These calculated values have been blurred a little, so none is exact

approximate HSE06 predicts that the nearest-neighbour pair of the H_i defect and substitutional Zr on the Al site in wurtzite AlN has a stabilization energy of the pair in Zr_Al(+1) + H_i(-1) → Zr_Al–H_i(0) of 0.92 eV.
approximate HSE06 predicts that a nearest-neighbor pair of an O atom at an interstitial site and Al in place of one Zn atom in crystalline InGaZnO4, with Ga and Zn ordered in rows has a position of the +1/-1 level above the VBM of 2.42 eV.
approximate HSE06 gives F in place of one O atom next to a vacancy on the O site in low quartz (SiO2) a transition level above valence band (+1/0) of 4.5 eV.
approximate HSE06 predicts that Sn on Si's site next to interstitial Cl in silicon (remark: Sn_Si–Cl_i(+1) is lower with its parts further apart) has a E(+1/0) − E_VBM of 1.14 eV.